Properties predicted by machine learning for possibly hypothetical materials (not first-principles results):

Task: estimate the ML-r²SCAN result for Nd<sub>2</sub>OSF<sub>2</sub> (#176).
Answer: electronic part of the relative permittivity (ε<sub>el</sub>) 4.26

Task: estimate the ML-r²SCAN+U and HSE06 result for Al<sub>3</sub>MoO<sub>6</sub> (#148).
Answer: electronic part of the relative permittivity (ε<sub>el</sub>) 3.70

Task: estimate the ML-r²SCAN result for PbTe6O13 (R-3).
Answer: electronic part of the relative permittivity (ε<sub>el</sub>) 4.85

Q: What does ML-HSE give for Cs<sub>2</sub>As<sub>2</sub>S<sub>6</sub> (#71)?
A: The electronic part of the relative permittivity (ε<sub>el</sub>) is 3.81.

Q: What does ML-HSE give for TlO<sub>3</sub> (#14)?
A: The electronic part of the relative permittivity (ε<sub>el</sub>) is 4.83.

Q: What does ML-r²SCAN and r²SCAN+rVV10 give for C<sub>10</sub>H<sub>9</sub>BrO<sub>5</sub> (#2)?
A: The electronic part of the relative permittivity (ε<sub>el</sub>) is 2.99.

Q: What does ML-r²SCAN give for MgTl2SiP4 (I-42m)?
A: The electronic part of the relative permittivity (ε<sub>el</sub>) is 11.0.

Q: What does ML-HSE give for RbLi₃Se₄Cl₁₂ (P31m, trigonal)?
A: The electronic part of the relative permittivity (ε<sub>el</sub>) is 3.49.

Q: What does ML-HSE give for Mo<sub>2</sub>As<sub>3</sub>P<sub>3</sub>S<sub>12</sub> (#1)?
A: The electronic part of the relative permittivity (ε<sub>el</sub>) is 6.79.

Task: estimate the ML-r²SCAN result for ZrMo<sub>6</sub>S<sub>8</sub> (#2).
Answer: ε<sub>∞</sub> (r2SCAN) 16.2

Q: What does ML-HSE give for Be<sub>5</sub>(VO<sub>4</sub>)<sub>3</sub>Br (#176)?
A: The electronic part of the relative permittivity (ε<sub>el</sub>) is 3.42.

Q: What does ML-HSE give for ordered SnSe<sub>0.5</sub>S<sub>0.5</sub> (#156)?
A: The electronic part of the relative permittivity (ε<sub>el</sub>) is 11.2.

Q: What does ML-HSE give for La<sub>2</sub>Gd<sub>8</sub>Hf<sub>6</sub>SiO<sub>28</sub> (#11)?
A: The electronic part of the relative permittivity (ε<sub>el</sub>) is 4.28.

Task: estimate the ML-r²SCAN result for FeAs4 (C2/m).
Answer: electronic part of the relative permittivity (ε<sub>el</sub>) 21.0

Q: What does ML-HSE give for Hf<sub>3</sub>V<sub>3</sub>GeSbO<sub>14</sub> (#11)?
A: The electronic part of the relative permittivity (ε<sub>el</sub>) is 4.90.

Q: What does ML-PBEsol+U, on the structure from r²SCAN+rVV10 give for CuVS<sub>2</sub> (#194)?
A: The electronic part of the relative permittivity (ε<sub>el</sub>) is 18.1.

Q: What does ML-r²SCAN give for MgBe<sub>2</sub>ZnS<sub>4</sub> (#33)?
A: The electronic part of the relative permittivity (ε<sub>el</sub>) is 4.72.

Task: estimate the ML-r²SCAN result for Mg<sub>3</sub>CdTa<sub>2</sub>O<sub>9</sub> (#164).
Answer: electronic part of the relative permittivity (ε<sub>el</sub>) 4.03

Task: estimate the ML-HSE result for SrCdZn3Se5 (R-3).
Answer: electronic part of the relative permittivity (ε<sub>el</sub>) 6.14

Q: What does ML-r²SCAN give for Sm<sub>2</sub>(CO<sub>3</sub>)<sub>3</sub> (#199)?
A: The electronic part of the relative permittivity (ε<sub>el</sub>) is 2.76.

Q: What does ML-r²SCAN give for La<sub>2</sub>Sc<sub>2</sub>Bi<sub>2</sub>BrClO<sub>8</sub> (#164)?
A: The electronic part of the relative permittivity (ε<sub>el</sub>) is 4.61.

Task: estimate the ML-r²SCAN result for Ba<sub>2</sub>Th<sub>2</sub>In<sub>2</sub>Ir<sub>2</sub>O<sub>15</sub> (#227).
Answer: electronic part of the relative permittivity (ε<sub>el</sub>) 6.66

Task: estimate the ML-r²SCAN and r²SCAN+rVV10 result for As2SeO6 (P21212).
Answer: electronic part of the relative permittivity (ε<sub>el</sub>) 3.66

Q: What does ML-HSE give for Ra<sub>3</sub>ZnON<sub>2</sub> (#10)?
A: The electronic part of the relative permittivity (ε<sub>el</sub>) is 5.42.

Q: What does ML-HSE give for BaZrSb<sub>2</sub>O<sub>6</sub> (#164)?
A: The electronic part of the relative permittivity (ε<sub>el</sub>) is 3.60.

Task: estimate the ML-r²SCAN result for Bi<sub>5</sub>O<sub>7</sub>F (#12).
Answer: ε<sub>∞</sub> (r2SCAN) 5.08

Q: What does ML-HSE give for DyTa<sub>2</sub>FeO<sub>8</sub> (#4)?
A: The electronic part of the relative permittivity (ε<sub>el</sub>) is 4.74.

Q: What does ML-HSE give for SrMnO<sub>2</sub>Se (#63)?
A: The electronic part of the relative permittivity (ε<sub>el</sub>) is 5.32.

Q: What does ML-r²SCAN give for BaLaNiS₃ (Cmcm)?
A: The ε<sub>∞</sub> (r2SCAN) is 7.05.

Task: estimate the ML-r²SCAN result for Cs4SeH2 (Cmmm).
Answer: ε<sub>∞</sub> (r2SCAN) 3.16

Q: What does ML-HSE give for Ba2IrF8 (C2/m)?
A: The electronic part of the relative permittivity (ε<sub>el</sub>) is 2.31.

Q: What does ML-HSE give for Ra<sub>2</sub>Ti<sub>3</sub>O<sub>8</sub> (#12)?
A: The electronic part of the relative permittivity (ε<sub>el</sub>) is 4.17.